Surrogate-model predictions

Crystal	Space group	Case	Theory	Remark	Result
4H-SiC	-	Ni_C substitutional defect next to substitutional P on the Si site	ML-HSE06	-	binding energy with pair and constituents neutral 2.56 eV
GaAs	-	interstitial vanadium atom next to an interstitial Cl atom	ML-predicted HSE06	-	Eb (energy cost of separating the pair) for EF at midgap 0.92 eV
beta-Si3N4	-	nearest-neighbor pair of a Fe atom at an interstitial site and K substituting for Si	ML-HSE06	shallow levels aren't counted	transition level above valence band (0/-1) 2.24 eV
o-HfO2	Pca21	one O atom in an interstitial position immediately neighbouring Na substituting for Hf	surrogate HSE06	-	Fermi-level-dependent binding energy at the conduction band's bottom -0.21 eV
silicon	-	Ga_Si-Cl_i pair	ML-HSE06	-	reaction energy gain for Ga_Si(-1) + Cl_i(+1) → Ga_Si–Cl_i(0) 0.76 eV
alpha-Al2O3	R-3c	Ge_Al-Cu_i pair	estimated HSE06	shallow levels aren't counted	transition level above valence band (+2/0) 4.87 eV
bulk hexagonal BN	-	one Al atom in place of a host B atom next to one Mo atom in place of a host B atom	ML-estimated HSE06	shallow levels aren't counted	transition level below conduction band (0/-1) 1.18 eV
monoclinic ZrO2	-	Y substituting for Zr immediately neighbouring Zn at a site normally held by Zr	ML-estimated HSE06	-	binding energy (Fermi level at mid-gap) -0.2 eV
zinc-blende ZnSe	-	nitrogen replacing a selenium atom beside iron replacing a zinc atom	estimated HSE06	shallow levels aren't counted	ε(0/-1) referenced to the valence band edge 0.84 eV
HfZrO4	Pc	Y_Zr-V_Hf pair, an ordered alloy	ML-HSE06	shallow levels aren't counted	transition level above valence band (-1/-2) 1.87 eV
MgO	Fm-3m	complex of a Sn_Mg substitution and a Ni atom at an interstitial site	estimated HSE06	-	complex binding energy, Sn_Mg(+2) + Ni_i(0) → Sn_Mg–Ni_i(+2) 0.35 eV
diamond	-	first-neighbour pair formed by the B-on-C substitution and Ti on the C sublattice	estimated HSE06	-	binding energy evaluated at mid-gap -0.66 eV